Surrogate-model predictions

We ran ML-estimated r2SCAN+rVV10 on a ThTe (110) (Pm-3m)/LaRh2 (111) (Fd-3m) stack and found that its interface separation energy is 2.39 J/m^2. We ran ML-estimated r2SCAN+rVV10 on a Ca (001) coating on X1 oxyorthosilicate-structured La2SiO5 (−101) (remark: this method failed a lab check: a work of adhesion's change between two substrates) and found that its work of interfacial separation per unit area is 0.91 J/m^2. We ran ML-estimated r2SCAN+rVV10 on P-3m1 ZrTe2(0001) on I4/mmm NbGa3(101) and found that its interface separation energy is 0.97 J/m^2. When a ScAs (100) (Fm-3m)/MoSe2 (0001) (P63/mmc) stack is calculated with ML-estimated r2SCAN+rVV10 (remark: this method failed a lab check: work of separation), the interface separation energy is 0.36 J/m^2. When a KErTe2 (10-14) (R-3m)/BN (0001) (P63/mmc) stack is calculated with ML-estimated r2SCAN+rVV10, the interface separation energy is 0.28 J/m^2. When a Ti5Si3 (0001) (P63/mcm)/Nb3Sn (111) (Pm-3n) stack is calculated with ML-estimated r2SCAN+rVV10, the interface separation energy is 4.2 J/m^2. When Fm-3m ZrB12(111) on Fd-3m TiW(111) [bcc (111)] is calculated with ML-estimated r2SCAN+rVV10, the interface separation energy is 5.71 J/m^2. When a Sb2Te3 (0001) (R-3m)/TlF (100) (Pbcm) stack is calculated with ML-estimated r2SCAN+rVV10, the interface separation energy is 0.28 J/m^2. When Pm-3m FeRh(110) on P63/mmc WSe2(0001) is calculated with ML-estimated r2SCAN+rVV10 (remark: this method failed a lab check: work of separation), the interface separation energy is 0.9 J/m^2. We ran ML-estimated r2SCAN+rVV10 on an AgMg (110) coating on scheelite-structured SrMoO4 (001) (remark: this method failed a lab check: a work of adhesion's change between two substrates) and found that its work of interfacial separation per unit area is 0.69 J/m^2. When P63/mmc Cd(0001) on P63/mmc Zr2InN(0001) is calculated with ML-estimated r2SCAN+rVV10, the interface separation energy is 2.44 J/m^2. We ran ML-estimated r2SCAN+rVV10 on a CoGa (110) (Pm-3m)/Hf5Ge3 (10-10) (P63/mcm) stack and found that its interface separation energy is 3.82 J/m^2.